These calculated values have been blurred a little, so none is exact

Task: estimate the approximate HSE06 result for carbon on the oxygen site paired with lanthanum replacing a zirconium atom in monoclinic ZrO2 (space group P21/c).
Answer: ε(+3/0) above the valence band maximum 3.71 eV

Task: estimate the approximate HSE06 result for Ti on the Hf site next to interstitial O in monoclinic HfO2.
Answer: energy of the +1/0 transition above the valence band top 1.25 eV

Q: What does approximate HSE06 give for phosphorus at a nitrogen site paired with substitutional phosphorus on the nitrogen sublattice in wurtzite GaN (space group P63mc)?
A: The thermodynamic +2/0 level above the valence band is 0.72 eV.

Q: What does approximate HSE06 give for a Ge_Al substitution beside Ga in place of one Al atom in wurtzite AlN?
A: The +1/-1 ionization level above the VBM is 4.69 eV.